Rough figures, taken from calculations and perturbed at random

Within approximate HSE06, Ca on Ga's site next to P on N's site in wurtzite GaN (P63mc) (remark: Ca_Ga–P_N can rearrange into a lower defect) is found to have a location of ε(0/-1) above the valence band edge of 0.89 eV.